Estimates, from a fitted model

# ML-estimated volume modulus [gigapascals]; ML-estimated melting point [kelvin]; ML-estimated rigidity modulus [GPa]; ML-estimated heat conductivity [W/(m K)]
Sr₄Mg₃H₁₄ | 44.0 1079 34.5 4.7
BaSm2Fe2O7 | 149 1965 72 3.5
BeZn₂S₃ | 86 1690 40.5 7.0
S₂F | 10.4 317 6.2 2.4
Ta₀.₃Li₀.₇ | 45.1 954 21.9 27
Ba₁.₈₁₂H₂.₆₁₈Cl₀.₀₅Br₀.₉₅ | 28.8 1092 18.3 1.8
LiRuS₃ | 73 1111 35.7 5.1
Ba9EuV7O28 | 71 1757 32.0 1.9
Sc₂Pr₁₀Mg₃Si₇ | 61 1532 36.9 1.8
Sr3B3Pb2ClO9 | 64 1438 28.8 1.3
CeC | 88 2133 40.4 11
SbSe | 39.8 886 18.5 1.0
CaHf₂Bi₂ | 73 1792 34.0 6.9
Zn₂CaCu₂(InO₄)₂ | 146 1684 54 3.8
Ag₀.₀₂₈₂TaC₀.₉₁₁₈ | 329 3598 190 33
In2MnNiSe6 | 43.2 1041 19.3 1.2